Rough figures, taken from calculations and perturbed at random

HfO2 (space group Pca21, no. 29), Ti–H complex (Ti(Hf)–H(i)) by approximate HSE06 hybrid DFT (remark: some electrons of Ti_Hf–H_i(-6) may be the host's own; Ti_Hf–H_i(-6) may not be converged) -> transition level above valence band (-3/-6) 6.08 eV
alpha-Al2O3, vacancy–H complex (V(O)–H(i)) by approximate HSE06 hybrid DFT -> binding energy (positive if they attract) (Fermi level at the conduction band's bottom) 0.71 eV